| crystal | space group | system | functional | remark | acceptor ionization energy (0/-) [eV] |
|---|---|---|---|---|---|
| LiGeSe₂ | P1̄ | substitutional N on the Se site (N_Se) | ML-r2SCAN with HSE06 band edges | further charges may be stable | 0.64 |
| barium nitride hydride (Ba₂NH) | R3̄m | substitutional Nb on the H site (Nb_H) | ML-HSE | further charges may be stable | 1.73 |